- CoAuO2F6 (P212121): ML-r2SCAN+U (remark: without LO-TO splitting) top zone-centre optical mode 1445 cm^-1